ML-r²SCAN+rVV10 gives a-S₅₃Ge₂₀As₁₅Ta₁₂ (remark: a learned potential made the glass) a Young's modulus of 26.3 GPa.
ML-HSE06 predicts that trigonal NiSiAsS in P3m1 has an estimated band gap of 0.00 eV.
ML-RPBE predicts that rhombohedral K₂PdAg₂(0001) surface in R3̄m has an adsorption energy of S by RPBE of -1.21 eV.
ML-r²SCAN predicts that a-Se₃₈As₃₆Si₂₃Li₃ (remark: a learned potential made the glass) has a static dielectric constant of 8.7.
ML-r²SCAN gives a crystalline MoV electrode on amorphous Al₂O₃ (remark: a learned potential made the glass) a unrelaxed work of separation of 2.75 J/m².
ML-r²SCAN gives a neutral vacancy on the sulfur sublattice in orthorhombic Na₂ZnS₂ in Ibam (sulfur-rich environment) a defect formation energy of 3.45 eV.
ML-HSE06 gives Sr15PtSn8O32 in P1 an estimated band gap of 3.00 eV.
ML-r²SCAN gives NbCo3Al2 in P4/mmm a shear modulus of 113 GPa.
ML-r²SCAN gives tetragonal Y₃BiMgSe₃ in P4/mmm a plasma frequency of 3.95 eV.
ML-r²SCAN and r²SCAN+rVV10 predicts that triclinic LiIO₂·3H₂O in P1̄ has a static permittivity of 5.63.
ML-LDA gives tetragonal Ba₂AlVNi₅Ge₅ in I4̄m2 an energy of formation of -0.46 eV per atom.
ML-HSE06 + SOC predicts that GaAs0.9375Sb0.0625/AlP on Al0.5625Ga0.4375As(001) (remark: this method failed a lab check) has a hole barrier from the first layer into the second of 1.03 eV.
ML-HSE06 gives triclinic HfMgTaTi₄SnO₁₂ in P1 an electronic permittivity of 5.22.
an ML model of a learned potential predicts that a-SiO₂-SrO-TiO₂ (molar ratio 48:43:9) has a density of 3.47 g/cm³.
ML-r²SCAN+U gives orthorhombic Te₂GeO₄(110) surface in Pnma (from the bulk band edges) an ionization potential of 5.65 eV.
ML-r²SCAN+rVV10 gives SiO₂ (001) (I4̄2d)/RbI (110) (Fm3̄m), coincidence cell 2 (remark: this method failed a lab check) a work of separation of 0.91 J/m².